Li(110)/SiO2(111) (α-cristobalite structure) interface / ML-r2SCAN+rVV10 with HSE06 band edges / electron barrier 2.58 eV